Estimated by a model fitted to DFT

We ran ML-HSE06 on a complex of N in place of one O atom and a Ni_i interstitial in sapphire (Al2O3) and found that its binding energy at E_F = the valence band's top is -2.62 eV.